# Values estimated by a neural network for materials that may not exist

ML-HSE06 predicts that a C(O) center in SrPr2Sc2O7 in P2_1 (remark: further charges may be stable; 4f levels left out) has a transition level above valence band (0/-1) of 2.94 eV. ML-r2SCAN with HSE06 band edges gives vanadium substituting for tin in Na3Sn2ClF6 in R-3c (remark: further charges may be stable) a transition level above valence band (0/-1) of 4.14 eV. ML-HSE06 gives a Va(Au) center in AuZnRbTe3 in Cm (remark: further charges may be stable) a transition level above valence band (0/-1) of 0.20 eV. ML-r2SCAN with HSE06 band edges gives Si vacancy in RbCa2Si3O8(OH) in P-1 (remark: further charges may be stable) a transition level above valence band (0/-1) of 2.54 eV. ML-DD-RSH-CAM gives an As(Te) center in Bi3AsTe6 in P2_1/m (remark: further charges may be stable) a transition level above valence band (0/-1) of 0.00 eV. ML-DD-RSH-CAM gives a P(S) center in SrS3 in Aea2 (remark: further charges may be stable) a transition level above valence band (0/-1) of 1.33 eV. ML-r2SCAN with HSE06 band edges gives N on O's site in SrMoO4 in I41/a (remark: further charges may be stable) a transition level above valence band (0/-1) of 2.44 eV. ML-HSE06 gives a Te(F) center in SnNbF6 in P4_2/nmc (remark: further charges may be stable) a transition level above valence band (0/-1) of 1.33 eV. ML-HSE06 gives a Va(Pd) center in BiOsPd3PtO8 in P-1 (remark: further charges may be stable) a transition level above valence band (0/-1) of 0.15 eV. ML-HSE06 predicts that Mg on Al's site in BaAl4O7 in Pmn21 (remark: further charges may be stable) has a transition level above valence band (0/-1) of 1.10 eV. ML-HSE06 predicts that a Va(Cl) center in KZn2(NdO3)Cl2 in R32 (remark: further charges may be stable; 4f levels left out) has a transition level above valence band (0/-1) of 4.23 eV. ML-r2SCAN with HSE06 band edges gives a Te(Hg) center in ordered Mg0.75Hg0.25Te in Pmn2_1 (remark: further charges may be stable) a transition level above valence band (0/-1) of 1.71 eV. ML-HSE06 predicts that a Va(As) center in Sr2As2Se5 in P2_1/c (remark: further charges may be stable) has a transition level above valence band (0/-1) of 0.83 eV. ML-r2SCAN with HSE06 band edges gives a Li(Mg) center in Cs2MgAuAs in Cmcm (remark: further charges may be stable) a transition level above valence band (0/-1) of 0.36 eV. ML-HSE06 gives a Va(N) center in Ca2Y3NpN6 in P2_1/c (remark: further charges may be stable) a transition level above valence band (0/-1) of 1.83 eV. ML-r2SCAN+rVV10 with HSE06 band edges gives a Cr(Zn) center in Zn3BeTe4 in P-43m (remark: further charges may be stable) a transition level above valence band (0/-1) of 1.35 eV. ML-DD-RSH-CAM predicts that a S(Si) center in SiS2 in I4_1/acd (remark: further charges may be stable) has a transition level above valence band (0/-1) of 2.75 eV. ML-HSE06 gives Li on Cd's site in CdSiAs2 in I-42d (remark: further charges may be stable) a transition level above valence band (0/-1) of 0.01 eV. ML-HSE06 predicts that a F(i) center in CsGeF3 in Pm-3m (remark: further charges may be stable) has a transition level above valence band (0/-1) of 0.52 eV. ML-r2SCAN with HSE06 band edges predicts that a F(Cs) center in CsTlF4 in Pbcm (remark: further charges may be stable) has a transition level above valence band (0/-1) of 2.60 eV. ML-DD-RSH-CAM gives F on Se's site in BaSe3 in P-421m (remark: further charges may be stable) a transition level above valence band (0/-1) of 0.81 eV. ML-HSE06 gives a H(i) center in As2Ca3Se8 in Pbam (remark: further charges may be stable) a transition level above valence band (0/-1) of 0.92 eV. ML-HSE06 gives a Sb(Se) center in As2Se3 in Cc (remark: further charges may be stable) a transition level above valence band (0/-1) of 0.88 eV. ML-HSE06 gives a Va(Si) center in Pt2SiS2 in Pbcn (remark: further charges may be stable) a transition level above valence band (0/-1) of 0.51 eV.